Ni8Ga(301) surface [I4/mmm, no. 139] was studied in an ML model of the study of adsorption in HSE06 (starting from r2SCAN's structures), where its CH3 adsorption energy (HSE06) equals 0.5 eV.
Within ML-r²SCAN, the (101) surface of Tl2CaTa2O7 [C2/m] is found to have an ionisation energy of 5.6 eV.
Within ML-r2SCAN+rVV10, palladium(001) on a Ti-ended titanium diboride (0001) substrate (remark: this method failed a lab check) is found to have a work of separation (WoS) of 5.8 J/m^2.
BeHgSe2(110) surface [Pmc21, no. 26] (from the bulk band edges) was studied in ML-HSE06, where its ionisation energy equals 5.9 eV.